# Machine-learning estimates for possibly hypothetical materials (not first-principles results)

Formula	Space group	Functional	Result
cubic Ba2PbUO6	Fm-3m, No. 225	ML-r2SCAN meta-GGA	heat of formation -2.90 eV atom⁻¹
Ce(GeO3)2	P21/c	ML-r2SCAN meta-GGA	bulk modulus K 119 GPa